Surrogate-model predictions

estimated hybrid DFT (HSE06) gives a beryllium–yttrium defect pair (BeAl–YAl) in α-Al2O3 (space group R-3c) (remark: shallow levels aren't counted) a trap level E_t − E_v (0/−) of 1.42 eV.
surrogate hybrid DFT (HSE06) predicts that a silver–copper defect pair (AgHf–CuHf) in polar orthorhombic HfO2 (space group Pca21) has an E_bind for (Ag_Hf-Cu_Hf)^{-} formed from Ag_Hf^{-} + Cu_Hf^{0} (> 0 is attractive) of 1.11 eV.
ML-hybrid DFT (HSE06) gives an iron–silicon defect pair (FeBe–SiBe) in wurtzite BeO an E_bind for (Fe_Be-Si_Be)^{0} formed from Fe_Be^{0} + Si_Be^{0} (> 0 is attractive) of 0.94 eV.
estimated hybrid DFT (HSE06) gives Hf migration by the interstitial mechanism in ZnS (space group F-43m) (zinc-blende, charge +2) a migration barrier of 1.26 eV.
ML-hybrid DFT (HSE06) predicts that a nitrogen–sodium defect pair (N_i–Na_i) in c-Si has an E_bind for E_F at the VBM (> 0 is attractive) of 0.16 eV.
ML-DFT (r2SCAN) predicts that interstitial nitrogen diffusion in α-quartz GeO2 (net charge 0) has a migration barrier of 1.35 eV.
estimated hybrid DFT (HSE06) predicts that Cl on O's site next to Sn on Si's site in ZrSiO4 (space group I41/amd) has an E_bind for E_F at midgap (> 0 is attractive) of 0.3 eV.
ML-estimated hybrid DFT (HSE06) gives Na on Si's site next to Ti on Hf's site in HfSiO4 (space group I41/amd) an E_bind for (Na_Si-Ti_Hf)^{4-} formed from Na_Si^{3-} + Ti_Hf^{-} (> 0 is attractive) of -0.62 eV.
ML-estimated hybrid DFT (HSE06) gives a hafnium–vacancy defect pair (HfSn–VO) in cassiterite (SnO2) an E_bind for E_F at the CBM (> 0 is attractive) of -0.3 eV.
ML-estimated hybrid DFT (HSE06) gives Hf on Zr's site next to interstitial Cl in monoclinic ZrO2 (space group P21/c) an E_bind for (Hf_Zr-Cl_i)^{+} formed from Hf_Zr^{0} + Cl_i^{+} (> 0 is attractive) of 0.04 eV.
estimated hybrid DFT (HSE06) predicts that a copper–sodium defect pair (Cu_i–Na_i) in α-quartz SiO2 (space group P3221) has an E_bind for (Cu_i-Na_i)^{0} formed from Cu_i^{-} + Na_i^{+} (> 0 is attractive) of 1.8 eV.
ML-estimated hybrid DFT (HSE06) gives a sulfur–zirconium defect pair (SN–ZrB) in zinc blende BN (remark: shallow levels aren't counted) a trap level E_t − E_v (2+/+) of 3.34 eV.